Machine-learning estimates, not calculations

compound, space group, system, functional, remark, result
theta-Al2O3, C2/m, Sb_Al-Zr_Al pair, surrogate HSE06, -, pair binding energy at total charge +3 -0.84 eV
hexagonal La2O3, -, substitutional boron on the lanthanum sublattice next to a lithium interstitial, estimated HSE06, shallow levels aren't counted, transition level above valence band (-1/-2) 4.87 eV
baddeleyite-type HfO2, -, "Fe_i interstitial next to an extra, interstitial potassium atom", surrogate HSE06, -, Fermi-level-dependent binding energy at mid-gap -0.12 eV
anatase TiO2, -, Ba on Ti's site next to interstitial Cl, ML-HSE06, -, fixed-charge binding energy for Ba_Ti(+2) + Cl_i(+1) → Ba_Ti–Cl_i(+3) 0.32 eV
rutile SnO2, -, As_Sn substitution next to calcium on the tin site, ML-estimated HSE06, shallow levels aren't counted, transition level for 0/-1 relative to the VBM 0.98 eV
zinc-blende GaAs, -, B_Ga-F_i pair, surrogate HSE06, -, binding energy for B_Ga(0) + F_i(-1) → B_Ga–F_i(-1) 0.08 eV
Y2O3, -, "S_O with a neighbouring V_O carrying total charge 0, bixbyite", estimated HSE06, -, long-range migration barrier 3.06 eV
hexagonal BN, -, substitutional La on the B site adjacent to C occupying one B site, estimated HSE06, -, pair binding energy (C_B(+1) + La_B(+1) → C_B–La_B(+2)) 0.24 eV